# Predictions of a model fitted to DFT for materials that may not exist

We ran ML-r2SCAN with HSE06's shift on amorphous Al₀.₆₉B₀.₃₁O₀.₈₇₉N₀.₄₁₄ (remark: a learned potential made the glass; this method failed a lab check) and found that its predicted Tauc bandgap E_g is 5.1 eV.
When amorphous (Nb₂O₅)₀.₆₀₇(Al₂O₃)₀.₂₆₂(WO₃)₀.₁₃₁ is calculated with ML-r2SCAN with HSE06's shift (remark: a learned potential made the glass; this method failed a lab check), the predicted Tauc bandgap E_g is 4.2 eV.
We ran ML-r2SCAN with HSE06's shift on amorphous Si70Al19Y11 oxynitride with 19% N (remark: a learned potential made the glass; this method failed a lab check) and found that its predicted Tauc bandgap E_g is 5.5 eV.
We ran ML-r2SCAN with HSE06's shift on amorphous Hf56La37Se7 oxide (remark: a learned potential made the glass; this method failed a lab check) and found that its predicted Tauc bandgap E_g is 5.0 eV.
We ran ML-r2SCAN with HSE06's shift on amorphous (ZrO₂)₀.₇₅(Lu₂O₃)₀.₂₅ (remark: a learned potential made the glass; this method failed a lab check) and found that its predicted Tauc bandgap E_g is 5.2 eV.
When amorphous (La₂O₃)₀.₂₅(SiO₂)₀.₄₃₇(ZrO₂)₀.₂₅(TiO₂)₀.₀₆₂ is calculated with ML-r2SCAN with HSE06's shift (remark: a learned potential made the glass; this method failed a lab check), the predicted Tauc bandgap E_g is 5.1 eV.
When amorphous (SiO₂)₀.₄₆₈(PbO)₀.₃₆₃(B₂O₃)₀.₁₇ is calculated with ML-r2SCAN with HSE06's shift (remark: a learned potential made the glass; this method failed a lab check), the predicted Tauc bandgap E_g is 4.5 eV.
When amorphous As₁₂Te₅₄Se₃₄ is calculated with ML-r2SCAN with HSE06's shift (remark: a learned potential made the glass; this method failed a lab check), the predicted Tauc bandgap E_g is 0.7 eV.
We ran ML-r2SCAN with HSE06's shift on amorphous Si67Al17Ca16 oxide (remark: a learned potential made the glass; this method failed a lab check) and found that its predicted Tauc bandgap E_g is 6.8 eV.
We ran ML-r2SCAN with HSE06's shift on amorphous B76La12Ti12 oxide (remark: a learned potential made the glass; this method failed a lab check) and found that its predicted Tauc bandgap E_g is 4.6 eV.
We ran ML-r2SCAN with HSE06's shift on amorphous (SiO₂)₀.₅₇₆(MgO)₀.₃₇₇(Ta₂O₅)₀.₀₄₇ (remark: a learned potential made the glass; this method failed a lab check) and found that its predicted Tauc bandgap E_g is 5.7 eV.
When amorphous As₇Sb₅₅Se₃₈ is calculated with ML-r2SCAN with HSE06's shift (remark: a learned potential made the glass; this method failed a lab check), the predicted Tauc bandgap E_g is 0.6 eV.
We ran ML-r2SCAN with HSE06's shift on amorphous B₀.₇₁Si₀.₂Zr₀.₀₉O₁.₃₆₆N₀.₁₈₆ (remark: a learned potential made the glass; this method failed a lab check) and found that its predicted Tauc bandgap E_g is 5.2 eV.
When amorphous In₁₂Sb₂₁Te₃₁Se₃₆ is calculated with ML-r2SCAN with HSE06's shift (remark: a learned potential made the glass; this method failed a lab check), the predicted Tauc bandgap E_g is 0.9 eV.
We ran ML-r2SCAN with HSE06's shift on amorphous (In₂O₃)₀.₆(WO₃)₀.₂₄(SnO₂)₀.₁₆ (remark: a learned potential made the glass; this method failed a lab check) and found that its predicted Tauc bandgap E_g is 3.0 eV.
We ran ML-r2SCAN with HSE06's shift on amorphous Sn₃₀Te₃₆O₃₄ (remark: a learned potential made the glass; this method failed a lab check) and found that its predicted Tauc bandgap E_g is 1.1 eV.
When amorphous Al₀.₄₅Y₀.₃₈Si₀.₁₇O₀.₉₄₇N₀.₄₂₅ is calculated with ML-r2SCAN with HSE06's shift (remark: a learned potential made the glass; this method failed a lab check), the predicted Tauc bandgap E_g is 4.4 eV.
When amorphous Ge₂₀As₁₈Te₃₀S₃₂ is calculated with ML-r2SCAN with HSE06's shift (remark: a learned potential made the glass; this method failed a lab check), the predicted Tauc bandgap E_g is 1.0 eV.
We ran ML-r2SCAN with HSE06's shift on amorphous (HfO₂)₀.₇₀₅(Nb₂O₅)₀.₁₃₆(TiO₂)₀.₁₅₉ (remark: a learned potential made the glass; this method failed a lab check) and found that its predicted Tauc bandgap E_g is 4.3 eV.
When amorphous Sn₂₄Sb₂₁Te₅₅ is calculated with ML-r2SCAN with HSE06's shift (remark: a learned potential made the glass; this method failed a lab check), the predicted Tauc bandgap E_g is 0.5 eV.
We ran ML-r2SCAN with HSE06's shift on amorphous Mo oxynitride with 30% N (remark: a learned potential made the glass; this method failed a lab check) and found that its predicted Tauc bandgap E_g is 3.1 eV.
When amorphous Si39Al35Ba26 oxide is calculated with ML-r2SCAN with HSE06's shift (remark: a learned potential made the glass; this method failed a lab check), the predicted Tauc bandgap E_g is 6.1 eV.
When amorphous Bi59La41 oxynitride with 11% N is calculated with ML-r2SCAN with HSE06's shift (remark: a learned potential made the glass; this method failed a lab check), the predicted Tauc bandgap E_g is 2.9 eV.
We ran ML-r2SCAN with HSE06's shift on amorphous Nb88Cu12 oxide (remark: a learned potential made the glass; this method failed a lab check) and found that its predicted Tauc bandgap E_g is 4.0 eV.